Surrogate-model predictions

At the ML-HSE06 level, O substituting for F next to a Zn atom occupying a Ca site in CaF2 [Fm-3m] shows a binding energy of the -1 complex of 0.76 eV.
At the estimated HSE06 level, the P_O-H_i pair in wurtzite ZnO shows a complex binding energy, P_O(-1) + H_i(+1) → P_O–H_i(0) of 1.08 eV.
According to ML-HSE06, the Be_Ti-Mg_Ti complex in rutile TiO2 has an equilibrium binding energy at the host's own trapped hole's level of 0.81 eV.
According to ML-predicted HSE06, the nearest-neighbour configuration of Y occupying one La site and the B-on-Al substitution in rhombohedral LaAlO3 has a binding energy of the neutral pair of 0.05 eV.
At the surrogate HSE06 level, In occupying one Si site with Cl occupying one Si site as its nearest neighbour in silicon shows a pair binding energy for a Fermi level at the valence band's top of 2.09 eV.
According to estimated HSE06, the Cl_S-K_W complex in 2H-WS2 [P63/mmc] has a complex binding energy, Cl_S(+1) + K_W(-1) → Cl_S–K_W(0) of 1.59 eV.
At the estimated HSE06 level, a nearest-neighbor pair of substitutional Mg on the Cu sublattice and Ca at a Cu site in cuprite Cu2O shows a stabilization energy of the pair in Ca_Cu(+1) + Mg_Cu(+1) → Ca_Cu–Mg_Cu(+2) of -0.12 eV.
According to ML-estimated HSE06, a Mn interstitial paired with an O_i interstitial in beta-Si3N4 [P63/m] has a binding energy (positive if they attract) (Mn_i(+1) + O_i(-2) → Mn_i–O_i(-1)) of 2.27 eV.
At the ML-HSE06 level, B at a Si site next to Ni at a Si site in orthorhombic Si2N2O shows a binding energy (positive if they attract) (B_Si(0) + Ni_Si(-1) → B_Si–Ni_Si(-1)) of 0.79 eV.
At the surrogate HSE06 level, interstitial F directly beside a vacancy left by a missing O atom in bixbyite In2O3 shows an energy gain upon v_O(+2) + F_i(-1) → v_O–F_i(+1) of 1.51 eV.
According to estimated HSE06, a F_i interstitial beside Mg substituting for C in 4H-SiC [P63mc] has a fixed-charge binding energy (q = +2) of 2.38 eV.
At the ML-HSE06 level, the Nb_Hf-W_Hf pair in monoclinic HfO2 shows a stabilization energy of the pair in Nb_Hf(+1) + W_Hf(+1) → Nb_Hf–W_Hf(+2) of -0.11 eV.
According to ML-HSE06, the F_O-K_i pair in monoclinic ZrO2 [P21/c] has a binding energy associated with F_O(+1) + K_i(+1) → F_O–K_i(+2) of -0.11 eV.
According to ML-HSE06, the nearest-neighbour pair of a single W atom replacing Ga and Ti occupying one Ga site in zinc-blende GaAs [F-43m] has a charge-conserving binding energy for Ti_Ga(+1) + W_Ga(+2) → Ti_Ga–W_Ga(+3) of -0.43 eV.
According to surrogate HSE06, a complex of Mn in place of one Ti atom and a vacant O site in tetragonal SrTiO3 has a binding energy for all-neutral constituents of 3.2 eV.
According to ML-estimated HSE06, a nearest-neighbor pair of Sr substituting for Sc and Al replacing a Sc atom in bixbyite Sc2O3 has a binding energy (attraction positive) for Al_Sc(0) + Sr_Sc(+1) → Al_Sc–Sr_Sc(+1) of 1.01 eV.
At the ML-estimated HSE06 level, As on Al's site next to N on Al's site in wurtzite AlN [P63mc] shows a binding energy with the Fermi level at the valence band's top of -1.65 eV.
According to surrogate HSE06, interstitial Cr next to a single Se atom replacing S in molybdenite (MoS2) [P63/mmc] has a complex binding energy, Se_S(0) + Cr_i(+1) → Se_S–Cr_i(+1) of -0.02 eV.
At the estimated HSE06 level, substitutional Mg on the C sublattice next to a F_i interstitial in cubic diamond (C) shows a binding energy (positive if they attract) (Fermi level at the conduction band's bottom) of -1.09 eV.
According to estimated HSE06, the N_O-C_i complex in hafnon, HfSiO4 has a binding energy (positive if they attract) (N_O(-1) + C_i(+2) → N_O–C_i(+1)) of 3.37 eV.
At the surrogate HSE06 level, Ba substituting for Hf as a nearest neighbour of Al substituting for Zr in HfZrO4 [Pc] (an ordered alloy) shows a binding energy (positive if they attract) (Fermi level at the conduction band's bottom) of 0.3 eV.
According to ML-predicted HSE06, S on Si's site next to a vacancy of Ge in SiGe, ordered as zinc blende (the real alloy is random) has a binding energy (positive if they attract) (Fermi level at mid-gap) of 2.39 eV.
According to estimated HSE06, Mo substituting for Ga next to S in place of one O atom in β-Ga2O3 has a binding energy (positive if they attract) (Mo_Ga(0) + S_O(0) → Mo_Ga–S_O(0)) of 0.06 eV.
At the ML-estimated HSE06 level, a complex of F substituting for O and P substituting for O in litharge-type SnO shows an equilibrium binding energy at mid-gap of 0.36 eV.